Learned estimates of DFT results for materials that may not exist (not simulated directly).

a-TmTaO4 on ML MoS2 / ML-r2SCAN with hybrid band edges (remark: a learned potential made the glass; this method failed a lab check; 4f levels left out) / conduction band offset (CBO, TmTaO4 relative to MoS2) 2.12 eV
a-Zn0.9Hf0.1O0.67N0.29 on SiGe3 / ML-r2SCAN with hybrid band edges (remark: a learned potential made the glass; this method failed a lab check) / conduction band offset (CBO, Zn0.9Hf0.1O0.67N0.29 relative to SiGe3) -0.04 eV